Rough figures, taken from calculations and perturbed at random.

According to approximate r²SCAN, the lowest energy found relative to the nearest pair (charge 0, 4.74 Å apart) for a fluorine-for-oxygen substitution neighboring a nitrogen-for-oxygen substitution (FO–NO) in rhombohedral lanthanum aluminate (R-3c, No. 167) equals about 0.03 eV.
The approximate HSE result for the metastable transition level below conduction band (+2/+1) of an indium vacancy defect neighboring an oxygen vacancy defect (VIn–VO) in monoclinic IGZO (InGaZnO4) (P2/m, No. 10, an ordered alloy) (remark: the host may rearrange around v_In–v_O(+2); a lower state of v_In–v_O(+2) may be missing) is 1.34 eV.
We consider a carbon-for-oxygen substitution neighboring an interstitial fluorine atom (C_{O}–F_{i}) in alpha-quartz silica (P3221, No. 154) (remark: C_O–F_i can rearrange into a lower defect), for which the approximate r²SCAN transition level above valence band (+1/0) is about 1.98 eV.
Within approximate r²SCAN, the lowest energy found relative to the nearest pair (charge 0, 4.01 Å apart) for Al on Ge's site next to P on Ge's site in diamond-cubic Ge (Fd-3m) comes to about 0.60 eV.
For B on Si's site next to P on Si's site in HfSiO4 (I41/amd), the transition level below conduction band (0/-2) expected from approximate HSE is about 1.11 eV.
Evaluating the segregation energy from the bulk for the P_Si defect at film site 12 of Si/a-Ti0.33Si0.67 interface sample 1 (coordination environment: 4 Ti, 4 Si) with approximate HSE06+SOC gives -0.5 eV.
The vacancy formation energy that approximate r²SCAN assigns to Ti migration by the vacancy mechanism in Nb (Im-3m, bcc, on Nb's site, paired with a vacancy of Nb) is about 2.78 eV.
Entry for InAs0.8125Sb0.1875/AlSb on GaSb(001): approximate HSE06+SOC electron barrier from the first layer into the second = 1.38 eV.
The segregation energy per defect for a Σ3(111) grain boundary in Ir with P for its roomy atom, in a 3-fold cell, according to approximate LDA (Quantum ESPRESSO, on a learned potential's structure, mesh ang: 32), is -0.15 eV.
Approximate r²SCAN puts the segregation energy at the deepest site for Sr in Ni at 700 K at -2.68 eV.
For reference, the approximate HSE binding energy (positive if they attract) (between neutral defects) for a fluorine-for-oxygen substitution neighboring a nitrogen-for-oxygen substitution (FO–NO) in monoclinic IGZO (InGaZnO4) (P2/m, No. 10, an ordered alloy) is about 1.70 eV.
Going by approximate r²SCAN, the lowest energy found relative to the nearest pair (charge -3, 4.21 Å apart) for a carbon-for-oxygen substitution neighboring a lanthanum-for-zirconium substitution (CO–LaZr) in monoclinic ordered Hf0.5Zr0.5O2 (Pc, No. 7, an ordered alloy) should be -0.74 eV.
The table lists the approximate r²SCAN migration barrier (in all three dimensions) for N migration by the interstitial mechanism in ZrSiO4 (I41/amd, zircon-type, charge -3) as about 1.7 eV.
Estimated top of the highest hop in which the guest moves for diffusion of the P_{N}-Vac_{N} complex in hexagonal boron nitride (P63/mmc, No. 194, +1 charge state) (approximate r²SCAN): 4.30 eV.
Modelling Y dissolved in Cu at 450 K with approximate r²SCAN, one finds that the segregation energy at the deepest site is about -1.71 eV.
Within approximate r2SCAN+rVV10 with HSE06 band edges, the valence offset (film less substrate) for a HfO2(10-1) (P21/c)/YN(100) (Fm-3m) heterostructure comes to about -2.6 eV.
For H as an interstitial at the interface of Si0.5Ge0.5 on Si(111) (1.95×10¹⁴ per cm²) (remark: the alloy is an ordered stand-in), we find the approximate HSE energy relative to the main interface site (as an interstitial, in the interior of Si0.5Ge0.5) to be 0.01 eV.
The entry for Ga in place of Ge or Si at the interface of Si on Si0.75Ge0.25(001) (1.66×10¹⁴ per cm²) (remark: the alloy is an ordered stand-in) records the approximate HSE partition energy (inside Si less inside Si0.75Ge0.25) as about 0.11 eV.
